Machine-learning estimates, not calculations

## ThTe(111)/WSi2(110)
ML-estimated r2SCAN+rVV10 results
work of separation (WoS): 2.7 J/m^2

## V3Ge(100)/NbIr(101)
ML-estimated r2SCAN+rVV10 results
work of separation (WoS): 4.5 J/m^2